Surrogate-model predictions

ML-r2SCAN+rVV10 gives Y3Ge5(001)/BaNb7O9(001) a work of separation of 1.16 J/m2.
ML-r2SCAN+rVV10 predicts that P6/mmm YCu5(10-10) on P6/mmm YB2(10-10) has a work of separation of 4.23 J/m2.
ML-r2SCAN+rVV10 gives a Fe(110) coating on Ni2Si(100) (Co2Si type) (remark: this method has passed no lab check, and failed one on pairs that react) a work of separation of 4.31 J/m2.
ML-r2SCAN+rVV10 gives Co2FeSi(111)/Ta(100) a work of separation of 5.35 J/m2.
ML-r2SCAN+rVV10 gives PdTe2(0001)/TiSi(210) a work of separation of 1.31 J/m2.
ML-r2SCAN+rVV10 gives Fm-3m SrF2(111) on P4/nmm BaHfN2(001) a work of separation of 0.4 J/m2.
ML-r2SCAN+rVV10 predicts that Pt3Ge(211)/YbSi2(10-11) has a work of separation of 3.18 J/m2.
ML-r2SCAN+rVV10 predicts that Fddd TiSi2(001) on Pm-3m CsPbBr3(100) (remark: this method failed a lab check: work of separation) has a work of separation of 1 J/m2.
ML-r2SCAN+rVV10 gives I4/mmm Ba4As2O(101) on Pmc21 ScAlN2(100) [wurtzite (11-20)] a work of separation of 1.4 J/m2.
ML-r2SCAN+rVV10 gives I4/mcm TiSb2(112) on Fm-3m K2SiF6(111) (remark: this method failed a lab check: work of separation) a work of separation of 0.37 J/m2.
ML-r2SCAN+rVV10 gives Hf(0001) on NbN(110) (rock salt structure) (remark: this method has passed no lab check, and failed one on pairs that react) a work of separation of 4.25 J/m2.
ML-r2SCAN+rVV10 predicts that NiGe(101)/FePt(100) has a work of separation of 3.66 J/m2.
ML-r2SCAN+rVV10 gives Cu(100)/Na3P(0001) (remark: this method failed a lab check: work of separation) a work of separation of 1.13 J/m2.
ML-r2SCAN+rVV10 predicts that Mo3Te4(01-12)/Cu2SiS3(010) (remark: this method failed a lab check: work of separation) has a work of separation of 0.47 J/m2.
ML-r2SCAN+rVV10 predicts that a Ba(110) coating on B-terminated ScB2(11−21) (aluminium diboride type) (remark: this method has passed no lab check, and failed one on pairs that react) has a work of separation of 2.31 J/m2.
ML-r2SCAN+rVV10 gives Sc4C3(110)/hexagonal MoTe2(0001) a work of separation of 1.42 J/m2.
ML-r2SCAN+rVV10 predicts that MnPt(001)/CdCl2(0001) (remark: this method failed a lab check: work of separation) has a work of separation of 0.63 J/m2.
ML-r2SCAN+rVV10 gives LaRu2(100)/NaCl(110) (remark: this method failed a lab check: work of separation) a work of separation of 0.71 J/m2.
ML-r2SCAN+rVV10 gives NdHg(110)/PrMg(100) a work of separation of 1.99 J/m2.
ML-r2SCAN+rVV10 predicts that Ir(111) on IrO2(110) (rutile structure) (remark: this method has passed no lab check, and failed one on pairs that react) has a work of separation of 2.35 J/m2.
ML-r2SCAN+rVV10 predicts that Fe3Al(100)/tetragonal GeO2(100) (remark: this method failed a lab check: work of separation) has a work of separation of 3.11 J/m2.
ML-r2SCAN+rVV10 gives Pnma TiB(001) on R-3m CuGaO2(01-12) (remark: this method failed a lab check: work of separation) a work of separation of 3.13 J/m2.
ML-r2SCAN+rVV10 predicts that MgS(100)/Ca2AsI(0001) has a work of separation of 0.19 J/m2.
ML-r2SCAN+rVV10 predicts that NiGe(101)/LaZn(110) has a work of separation of 2.64 J/m2.
ML-r2SCAN+rVV10 predicts that Al(111)/Ba2ZnSb2(010) (remark: this method failed a lab check: work of separation) has a work of separation of 0.82 J/m2.
ML-r2SCAN+rVV10 gives Pt2Ge(11-21)/CuTe(001) a work of separation of 0.84 J/m2.
ML-r2SCAN+rVV10 gives P6/mmm NbB2(10-11) on P2/c InTaO4(110) (remark: this method failed a lab check: work of separation) a work of separation of 1.46 J/m2.
ML-r2SCAN+rVV10 predicts that PtGe2(101)/LiF(100) (remark: this method failed a lab check: work of separation) has a work of separation of 0.38 J/m2.
ML-r2SCAN+rVV10 predicts that TiSe2(0001)/Y4C5(100) has a work of separation of 1.66 J/m2.
ML-r2SCAN+rVV10 gives NbIr(110)/Ba2PdF6(100) (remark: this method failed a lab check: work of separation) a work of separation of 1.76 J/m2.
ML-r2SCAN+rVV10 gives CuBr(111)A/hexagonal CdS(0001)B a work of separation of 1.26 J/m2.
ML-r2SCAN+rVV10 gives rhombohedral MoS2(0001)/Ge(111) a work of separation of 0.45 J/m2.